In place of calculations or measurements, all entries below give a machine-learned model's estimate of what the named method would yield. Some random noise has been added.

If ML-estimated DFT-HSE06 is used for silver at an interstitial site bound to a single BiV defect in diamond-cubic germanium, the resulting incremental binding energy (separate cluster and interstitial minus the combined complex, all neutral) is 3.0 eV.
At the ML-estimated DFT-HSE06 level, the association energy (energy released on pairing) for neutral pair from neutral constituents for interstitial Mn next to interstitial O in zinc-blende SiGe (F-43m, an ordered alloy) is about 0.8 eV.
The total binding energy (neutral cluster relative to all its separate neutral parts, positive if bound) for a cluster of one N and one Se substituted next to a vacancy in diamond-cubic Ge (Fd-3m), according to ML-estimated DFT-HSE06, is 4.0 eV.
For a B_Ge-Cᵢ pair in zinc blende SiGe (an ordered alloy), the binding energy (positive if they attract) (between neutral defects) at the ML-estimated DFT-HSE06 level of theory is 1.82 eV.
Estimated binding energy (positive if they attract) (between neutral defects) for the complex formed by a copper interstitial defect and a platinum interstitial defect (Cu(i)–Pt(i)) in Si-I (ML-estimated DFT-HSE06): 0.4 eV.
The entry for a vacancy with one Si and one Se on neighbouring lattice sites in diamond-cubic Ge (Fd-3m) (remark: all defects neutral) records the ML-estimated DFT-HSE06 total binding energy as about 2.45 eV.
Using ML-estimated DFT-HSE06, we find that the E_b (neutral pair from neutral constituents, energy released on pairing) for a P-on-Ge substitution paired with interstitial vanadium in zinc-blende Si0.5Ge0.5 (F-43m, #216, ordered arrangement of the alloy atoms) is about 0.88 eV.
In the case of the (In_Ge–Naᵢ) defect complex in diamond-cubic germanium, the binding energy for neutral pair from neutral constituents (energy cost of separating the pair) from ML-estimated DFT-HSE06 is 1.5 eV.
